These calculated values have been blurred a little, so none is exact

When a pair made of an interstitial carbon atom and substitutional antimony in diamond cubic Si (Fd-3m) is calculated with approximate HSE06 hybrid DFT, the binding energy (positive if they attract) (Fermi level at the valence band's top) is -0.39 eV. We ran approximate HSE06 hybrid DFT on Zn on Al's site next to a vacancy of N in wurtzite AlN (P63mc) and found that its binding energy (positive if they attract) (Fermi level at the valence band's top) is 1.18 eV. We ran approximate HSE06 hybrid DFT on a pair made of an interstitial lithium atom and a zirconium substitutional on silicon in alpha-quartz SiO2 and found that its binding energy (positive if they attract) (Fermi level at mid-gap) is 0.27 eV. When a titanium substitutional on silicon in 4H-SiC is calculated with approximate HSE06 hybrid DFT, the transition level above valence band (0/-1) is 2.68 eV. We ran approximate HSE06 hybrid DFT on a pair made of an interstitial nitrogen atom and a silicon substitutional on hafnium in monoclinic HfO2 (P2_1/c) (remark: the host may rearrange around Si_Hf–N_i(-3); N_i(-3) can rearrange into a lower defect; the host may rearrange around N_i(-3); N_i can rearrange into a lower defect) and found that its binding energy (positive if they attract) (Si_Hf(0) + N_i(-3) → Si_Hf–N_i(-3)) is 1.67 eV. We ran approximate r2SCAN meta-GGA on B migration by the interstitial mechanism in GaN (P63mc) (wurtzite, charge +3) and found that its migration barrier (within the (0 0 1) plane) is 1.02 eV. When a pair made of a missing oxygen atom and an aluminum substitutional on silicon in hafnon (HfSiO4) is calculated with approximate HSE06 hybrid DFT, the binding energy (positive if they attract) (Al_Si(-1) + v_O(+1) → Al_Si–v_O(0)) is 0.72 eV. We ran approximate HSE06 hybrid DFT on a pair made of a lanthanum substitutional on zirconium and a chlorine substitutional on oxygen in monoclinic ZrO2 (P2_1/c) and found that its binding energy (positive if they attract) (Cl_O(+1) + La_Zr(-1) → Cl_O–La_Zr(0)) is 0.7 eV. We ran approximate HSE06 hybrid DFT on a pair made of a missing indium atom and a silicon substitutional on indium in bixbyite In2O3 and found that its binding energy (positive if they attract) (Si_In(+1) + v_In(-3) → Si_In–v_In(-2)) is 1.65 eV.